According to ML-r2SCAN+rVV10, CuGe2O5 [C2/c] (at T = 300 K) has a four phonon percent of heat carrying phonons scattering of 9.3.